Estimates, from a fitted model

# ML-estimated band gap energy [electronvolts]; ML-estimated room-temperature thermal conductivity [W/mK]
N1 O1 S2 Y3 2.81 3.20
Fe1 O8 Se2 V1 2.05 2.16
Ca1 Ga2 Ge2 N6 Sr1 3.23 4.25
Br6 Cs2 Pb1 2.27 0.424
Cs2SnI4.22Br1.78 1.45 0.376
Ag2 La2 S9 Sb2 1.78 0.74
La1.98In0.02Ga0.33SbS5 1.86 0.92
Mg0.92Al1.95B0.05O4 8.15 12.2
Ca3 Eu1 Mn1 O6 2.09 2.67
Ge1 Pb1 Se3 1.56 0.64
Er2SSe2 2.27 2.13
tetragonal Zr0.98Fe0.02O2 [P4_2/mnm, #136] 4.97 11.8
Al1 S2 Tl1 2.74 1.05
K1 O12 Re1 Ta3 Zn2 2.12 1.62
La4Cs3P3S18Pb3 2.60 0.53
Cl1 F1 N2 S2 3.29 1.86
In3AsTe2.98S0.02 0.73 1.06
Rb2TeBr2.5Cl3.5 2.23 0.489
Eu1 O4 Pb1 Si1 2.48 2.25
Cd2.5Ni0.5P2 0.93 5.4
Li1 Mo2 O8 Rb3 4.58 1.38
K1 Lu1 O2 5.97 5.8
OsSbS0.97O0.03 1.04 9.0
MgAgLaOSe2 2.30 1.10
BaMnH9 2.61 2.24
O7Sc2Sn2 4.73 3.26
Rb2Li3GdAgI9 3.12 0.391
CoLiS2 0.89 5.6
C2 Co1 N2 O2 3.86 4.25
BaGa2GeSe5.8S0.2 2.39 0.63
CsAgTe [P4/nmm] 1.51 0.63
Sr5Al0.2Ga1.8O8 4.75 2.12